Estimates for ideal, clean interfaces

| compound | functional | remark | work of separation [J/m²] |
|---|---|---|---|
| Sb(0001) on Al-ended Nb2AlC(0001) (211 MAX structure) | ML-estimated r²SCAN+rVV10 | this method has passed no lab check, and failed one on pairs that react | 1.12 |
| Ca2ZnN2 (110) on a BiCuS2 (001) substrate | ML-estimated r²SCAN+rVV10 | - | 0.8 |
| C2/m Nb6C5(021) on Pm-3m KZnF3(110) | ML-estimated r²SCAN+rVV10 | this method failed a lab check: work of separation | 1.4 |
| CaO (100) on an AgGaSe2 (110) substrate | ML-estimated r²SCAN+rVV10 | - | 0.45 |
| P6/mmm NdGa2(10-11) on Im-3m Fe(110) | ML-estimated r²SCAN+rVV10 | - | 3.24 |
| Rh2P (100) on a Mn2Au (001) substrate | ML-estimated r²SCAN+rVV10 | - | 4.08 |
| Ag (110) on a Sb (0001) substrate | ML-estimated r²SCAN+rVV10 | - | 1 |
| Cu(111) on ZnO(11−20) (wurtzite structure) | ML-estimated r²SCAN+rVV10 | this method failed a lab check: a work of adhesion's change between two substrates | 1.41 |